Estimated by a model fitted to DFT

## Fm-3m AcH2(111) on Fm-3m Cu(110)
surrogate r²SCAN+rVV10 results
work of separation W_sep: 2.17 J/m^2

## antifluorite Rh2P(110) covered by cubic NbO(100)
surrogate r²SCAN+rVV10 results
work of separation W_sep: 3.64 J/m^2

## Pt(001)/Hf-terminated HfB2(0001)
surrogate r²SCAN+rVV10 results
remark: this method has passed no lab check, and failed one on pairs that react
work of separation W_sep: 6.98 J/m^2

## rhombohedral Bi2Se3(0001) covered by cubic MgAu(110)
surrogate r²SCAN+rVV10 results
remark: this method failed a lab check: work of separation
work of separation W_sep: 0.61 J/m^2